Calculated results with some random noise added

o-hafnium oxide (space group Pca2$_1$, No. 29), complex formed by an O-site vacancy and a substitutional F impurity at the O site by approximate hybrid DFT (HSE06) => binding energy (F$_{\mathrm{O}}^{-}$ + V$_{\mathrm{O}}^{2-}$ -> (F$_{\mathrm{O}}$–V$_{\mathrm{O}}$)$^{3-}$, isolated defects minus complex) 1.13 eV